Calculated results with some random noise added

Formula, Space group, Case, Functional, Remark, Result
bulk 2H-MoS2, -, complex of nitrogen replacing a sulfur atom and oxygen on the sulfur site, approximate HSE06, N_S–O_S(0) has its parts in two layers, binding energy (positive if they attract) (Fermi level at the valence band's top) 0.11 eV
zinc-blende GaAs, -, B_Ga-Cu_Ga pair, approximate HSE06, -, binding energy with pair and constituents neutral -0.06 eV
α-Al2O3, R-3c, complex of Hf substituting for Al and a single C atom replacing O at nearest-neighbour separation, approximate HSE06, -, pair binding energy at total charge +3 -0.63 eV
rutile GeO2, P42/mnm, Ga_Ge substitutional defect paired with the Ga-on-Ge substitution at nearest-neighbour distance, approximate HSE06, -, defect-pair binding energy for Ga_Ge(-1) + Ga_Ge(-1) → Ga_Ge–Ga_Ge(-2) -0.35 eV
silicon, -, Te_Si-V_Si complex, approximate HSE06, the host may rearrange around v_Si(-2), stabilization energy of the pair in Te_Si(0) + v_Si(-2) → Te_Si–v_Si(-2) 2.57 eV
cubic In2O3, -, substitutional Sn on the In site next to one W atom in place of a host In atom, approximate HSE06, -, binding energy at E_F = the host's own trapped hole's level -0.91 eV
α-quartz SiO2, -, one Ge atom in place of a host Si atom and C occupying one Si site side by side, approximate HSE06, -, binding energy for C_Si(0) + Ge_Si(0) → C_Si–Ge_Si(0) 0.26 eV